Learned estimates of DFT results for possibly hypothetical materials

ML-r2SCAN+rVV10 run on CaWO4(001) with a Sn(100) overlayer (remark: this method failed a lab check) finished: contact angle θ = 116 degrees
ML-r2SCAN+rVV10 run on V2O5(001) with a Sn(100) overlayer (remark: this method failed a lab check) finished: contact angle θ = 83 degrees